Estimated by a model fitted to DFT

{"compound": "Ir2Si (001) [Pnma] with an InTe (110) [Fm-3m] overlayer", "method": "ML-estimated r²SCAN+rVV10", "W_sep [J/m2]": 2}
{"compound": "KBr (100) [Fm-3m] with a MoC (10-10) [P-6m2] overlayer", "method": "ML-estimated r²SCAN+rVV10", "remark": "this method failed a lab check: work of separation", "W_sep [J/m2]": 0.4}
{"compound": "Pm-3m TiIr3(110) on R-3m Ca2AsI(10-14)", "method": "ML-estimated r²SCAN+rVV10", "remark": "this method failed a lab check: work of separation", "W_sep [J/m2]": 1.84}
{"compound": "Si2N2O (100) [Cmc21] with a Pm (0001) [P63/mmc] overlayer", "method": "ML-estimated r²SCAN+rVV10", "remark": "this method failed a lab check: work of separation", "W_sep [J/m2]": 3.17}
{"compound": "RbLuSe2 (10-14) [R-3m] with a NbSe2 (0001) [P63/mmc] overlayer", "method": "ML-estimated r²SCAN+rVV10", "remark": "this method failed a lab check: work of separation", "W_sep [J/m2]": 0.43}
{"compound": "SrGeTeO6 (11-22) [P312] with a LaGa2 (0001) [P6/mmm] overlayer", "method": "ML-estimated r²SCAN+rVV10", "remark": "this method failed a lab check: work of separation", "W_sep [J/m2]": 3.96}
{"compound": "Fm-3m Al(111) on I-42d CdSiAs2(110)", "method": "ML-estimated r²SCAN+rVV10", "remark": "this method failed a lab check: work of separation", "W_sep [J/m2]": 0.95}
{"compound": "PbTiO3 (100) [P4mm] with a SrTl (110) [Pm-3m] overlayer", "method": "ML-estimated r²SCAN+rVV10", "remark": "this method failed a lab check: work of separation", "W_sep [J/m2]": 1.59}
{"compound": "Al3Sc (111)/SrO-ended cubic perovskite-type SrTiO3 (001)", "method": "ML-estimated r²SCAN+rVV10", "remark": "this method failed a lab check: a work of adhesion's change between two substrates", "W_sep [J/m2]": 0.89}
{"compound": "AcH2 (111) [Fm-3m] with an Au (100) [Fm-3m] overlayer", "method": "ML-estimated r²SCAN+rVV10", "W_sep [J/m2]": 2.32}
{"compound": "Tl (0001)/fluorite-type NiSi2 (110)", "method": "ML-estimated r²SCAN+rVV10", "remark": "this method has passed no lab check, and failed one on pairs that react", "W_sep [J/m2]": 1.22}
{"compound": "Pm-3m YPt3(111) on Fm-3m Au(111)", "method": "ML-estimated r²SCAN+rVV10", "W_sep [J/m2]": 3}
{"compound": "Fddd TiSi2(111) on P63/mmc V2AlC(0001)", "method": "ML-estimated r²SCAN+rVV10", "W_sep [J/m2]": 4.15}
{"compound": "Ge (110) [Fd-3m] with a Fe2B (101) [I4/mcm] overlayer", "method": "ML-estimated r²SCAN+rVV10", "remark": "this method failed a lab check: work of separation", "W_sep [J/m2]": 2.53}
{"compound": "Al (111)/orthorhombic perovskite-type CaTiO3 (001)", "method": "ML-estimated r²SCAN+rVV10", "remark": "this method failed a lab check: a work of adhesion's change between two substrates", "W_sep [J/m2]": 1.12}
{"compound": "AgCuS (010) [Cmcm] with a Fe3Si (110) [Fm-3m] overlayer", "method": "ML-estimated r²SCAN+rVV10", "remark": "this method failed a lab check: work of separation", "W_sep [J/m2]": 2.03}
{"compound": "Ta (100) [Im-3m] with a Tc (10-10) [P63/mmc] overlayer", "method": "ML-estimated r²SCAN+rVV10", "W_sep [J/m2]": 5.27}
{"compound": "Cu (110) [Fm-3m] with a ThRh3 (110) [Pm-3m] overlayer", "method": "ML-estimated r²SCAN+rVV10", "W_sep [J/m2]": 3.6}
{"compound": "ZrS3 (001) [P21/m] with a Ta5Si3 (101) [I4/mcm] overlayer", "method": "ML-estimated r²SCAN+rVV10", "remark": "this method failed a lab check: work of separation", "W_sep [J/m2]": 2.87}
{"compound": "P21212 As2SO6(001) on P212121 BaGeO3(001)", "method": "ML-estimated r²SCAN+rVV10", "W_sep [J/m2]": 0.48}
{"compound": "Pm-3m NbRh3(111) on Fm-3m Li2O(111)", "method": "ML-estimated r²SCAN+rVV10", "remark": "this method failed a lab check: work of separation", "W_sep [J/m2]": 1.21}
{"compound": "ScGe (010) [Cmcm] with a Ru (10-10) [P63/mmc] overlayer", "method": "ML-estimated r²SCAN+rVV10", "W_sep [J/m2]": 3.67}
{"compound": "Be (0001)/TaN-ended TaN (11−21) (ε-TaN type)", "method": "ML-estimated r²SCAN+rVV10", "remark": "this method has passed no lab check, and failed one on pairs that react", "W_sep [J/m2]": 2.87}
{"compound": "Sr3Ti2O7 (001) [I4/mmm] with a TbMg (100) [Pm-3m] overlayer", "method": "ML-estimated r²SCAN+rVV10", "remark": "this method failed a lab check: work of separation", "W_sep [J/m2]": 2.34}
{"compound": "MoSi2 (101) [I4/mmm] with a Hf2S (0001) [P63/mmc] overlayer", "method": "ML-estimated r²SCAN+rVV10", "W_sep [J/m2]": 4.46}
{"compound": "Mo5Si3 (110) [I4/mcm] with a NbSi2 (0001) [P6222] overlayer", "method": "ML-estimated r²SCAN+rVV10", "W_sep [J/m2]": 4.3}
{"compound": "Fm-3m Tl2PtCl6(110) on P4/nmm BaHI(001)", "method": "ML-estimated r²SCAN+rVV10", "W_sep [J/m2]": 0.27}
{"compound": "SrSe (100) [Fm-3m] with a W (100) [Pm-3n] overlayer", "method": "ML-estimated r²SCAN+rVV10", "remark": "this method failed a lab check: work of separation", "W_sep [J/m2]": 1.28}
{"compound": "Ni2B (110) [I4/mcm] with a TbZn (100) [Pm-3m] overlayer", "method": "ML-estimated r²SCAN+rVV10", "W_sep [J/m2]": 4.07}
{"compound": "P6/mmm YB2(10-11) on Pm-3m NbRh3(111)", "method": "ML-estimated r²SCAN+rVV10", "W_sep [J/m2]": 3.82}
{"compound": "TaIrTe4 (001) [Pmn21] with a CoGa (110) [Pm-3m] overlayer", "method": "ML-estimated r²SCAN+rVV10", "W_sep [J/m2]": 0.69}
{"compound": "TiSi2 (021) [Cmcm] with a ZrTe2 (0001) [P-3m1] overlayer", "method": "ML-estimated r²SCAN+rVV10", "W_sep [J/m2]": 0.46}